ML estimates (not calculations):

According to ML-r2SCAN+rVV10, melt-quenched amorphous tin silicon oxynitride (Sn0.76Si0.24O0.8N0.8) (remark: a learned potential made the glass) has an E of 108 GPa.
According to ML-r2SCAN+rVV10, melt-quenched amorphous Ge0.34Ta0.29Se0.22Sb0.15 (remark: a learned potential made the glass) has an E of 69 GPa.
According to ML-r2SCAN+rVV10, amorphous titanium-boron (90 at.% Ti and 10 at.% B, ρ = 2.312 g/cm³) (remark: a learned potential made the glass) has an E of 109 GPa.
At the ML-r2SCAN+rVV10 level, amorphous P oxide (remark: a learned potential made the glass) shows an E of 55 GPa.
At the ML-r2SCAN+rVV10 level, melt-quenched amorphous P0.79Si0.21Ox (remark: a learned potential made the glass) shows an E of 55 GPa.
At the ML-r²SCAN level, a-Fe0.59Co0.26Zr0.15 (remark: a learned potential made the glass; the modulus is about 15% above a fully relaxed glass's) shows an E of 134 GPa.
At the ML-r2SCAN+rVV10 level, amorphous Ta oxynitride with 85% N (remark: a learned potential made the glass) shows an E of 163 GPa.
At the ML-r2SCAN+rVV10 level, melt-quenched amorphous Ge0.77Ti0.17Al0.06Ox (remark: a learned potential made the glass) shows an E of 49.5 GPa.
According to ML-r2SCAN+rVV10, amorphous Ag31P26Se43 (remark: a learned potential made the glass) has an E of 32.0 GPa.
According to ML-r2SCAN+rVV10, melt-quenched amorphous Ga0.41Nb0.35Si0.16In0.08O1.93 (remark: a learned potential made the glass) has an E of 78 GPa.
At the ML-r2SCAN+rVV10 level, amorphous Ge41Sb12As29Se18 (remark: a learned potential made the glass) shows an E of 41.8 GPa.
At the ML-r2SCAN+rVV10 level, melt-quenched amorphous Si0.64Ti0.36Ox (remark: a learned potential made the glass) shows an E of 65 GPa.
According to ML-r2SCAN+rVV10, melt-quenched amorphous C0.69Sr0.23N0.08 (ρ = 2.196 g/cm³) (remark: a learned potential made the glass) has an E of 98 GPa.
At the ML-r2SCAN+rVV10 level, amorphous N79Al17Sr4 oxide (remark: a learned potential made the glass) shows an E of 40.5 GPa.
At the ML-r2SCAN+rVV10 level, amorphous Ta58Si28Zr14 oxide (remark: a learned potential made the glass) shows an E of 84 GPa.
According to ML-r²SCAN, a-Al0.74Zr0.18B0.08 (remark: a learned potential made the glass; the modulus is about 15% above a fully relaxed glass's) has an E of 111 GPa.
According to ML-r2SCAN+rVV10, melt-quenched amorphous Al0.67Ti0.22W0.11O1.78 (remark: a learned potential made the glass) has an E of 130 GPa.
At the ML-r2SCAN+rVV10 level, amorphous Si50P28In22 oxide (remark: a learned potential made the glass) shows an E of 61 GPa.
According to ML-r2SCAN+rVV10, melt-quenched amorphous tantalum titanium silicon oxynitride (Ta0.39Ti0.3Si0.31O1.361N0.556) (remark: a learned potential made the glass) has an E of 121 GPa.
According to ML-r2SCAN+rVV10, melt-quenched amorphous W0.41Te0.39Ta0.2O2.51 (remark: a learned potential made the glass) has an E of 50.5 GPa.
At the ML-r2SCAN+rVV10 level, melt-quenched amorphous Mg0.34Sb0.33Se0.33 (remark: a learned potential made the glass) shows an E of 41.6 GPa.
At the ML-r2SCAN+rVV10 level, amorphous Ta92Sb8 oxide (remark: a learned potential made the glass) shows an E of 92 GPa.
At the ML-r²SCAN level, a-Zr0.59Ti0.36Bi0.05 (remark: a learned potential made the glass; the modulus is about 15% above a fully relaxed glass's) shows an E of 70 GPa.
At the ML-r2SCAN+rVV10 level, melt-quenched amorphous As0.63Se0.37 (remark: a learned potential made the glass) shows an E of 18.3 GPa.